## CsRhCuF$_6$ (space group Imma, no. 74)
ML-r2SCAN+U results
m$_h$: 6 mₑ

## YIn7Ag6Sn3S21 (space group Amm2)
ML-r2SCAN+rVV10 results
m$_h$: 1.3 mₑ

## Sr$_3$Y$_6$Mg$_3$B$_6$Ru$_2$O$_{27}$ (space group C2, no. 5)
ML-r²SCAN results
m$_h$: 24 mₑ

## SrCdBe2Te4 (space group P-6m2)
ML-HSE06 with spin-orbit coupling where it matters, averaged at 300 K, over all directions results
HSE06 mean hole effective mass m$_h$*: 0.4 mₑ

## TaMo$_2$O$_6$ (space group P4$_2$nm, no. 102)
ML-r2SCAN+U results
m$_h$: 2.9 mₑ

## SrYLiSe$_3$ (space group Cmcm, no. 63)
ML-r²SCAN results
m$_h$: 0.9 mₑ

## Fr2NaAmBr6 (space group Fm-3m)
ML-r2SCAN+rVV10 results
m$_h$: 5 mₑ

## CoNbO$_4$ (space group P2/c, no. 13)
ML-r2SCAN+U results
m$_h$: 3 mₑ

## Li$_7$ZrI$_9$Br (space group P2$_1$3, no. 198)
ML-r2SCAN, averaged at 300 K, over all directions results
mean hole effective mass m$_h$*: 10 mₑ

## LuAlSe3 (space group P61)
ML-r2SCAN+rVV10 results
m$_h$: 1.4 mₑ

## BaSrMgSi$_2$O$_7$ (space group P2$_1$, no. 4)
ML-r²SCAN results
m$_h$: 7 mₑ

## C$_{14}$H$_{12}$AtNO$_4$ (space group C2, no. 5)
ML-r2SCAN+rVV10 results
m$_h$: 7 mₑ